Task: estimate the ML-r2SCAN result for a neutral N vacancy in Pr3Th4N7 (R3) (N-rich).
Answer: E_f 4.17 eV

Q: What does ML-r2SCAN give for a neutral N vacancy defect in In7Ga24BN32 (P-43m) (N-rich)?
A: The E_f is 1.46 eV.

Task: estimate the ML-r2SCAN result for a neutral N vacancy defect in YHfN2 (R-3m) (N-rich).
Answer: E_f 4.43 eV

Q: What does ML-r2SCAN give for a neutral W vacancy defect in WGe2 (tungsten digermanide) (Pnma) (W-rich)?
A: The E_f is 2.09 eV.